Surrogate-model predictions

ML-estimated HSE06 gives O in place of one C atom beside Ga replacing a C atom in 4H-SiC (remark: shallow levels aren't counted) a 0/-1 level relative to the VBM of 2.49 eV.
ML-estimated HSE06 predicts that the first-neighbour pair formed by Cu occupying one Hf site and the Re_Hf substitutional defect in monoclinic HfO2 (remark: shallow levels aren't counted) has a position of the +1/0 level above the VBM of 2.11 eV.